ML-r²SCAN+rVV10 gives Hf–Zr–Al–Si–O glass (13.1 at.% Hf, 10.4 at.% Zr, 7.6 at.% Al, 3.5 at.% Si and 65.4 at.% O) (remark: a learned potential made the glass) a density ρ of 6.38 g/cm^3.
ML-r²SCAN predicts that titanite-type NaTiO(PO₄) has a static dielectric constant κ of 18.5.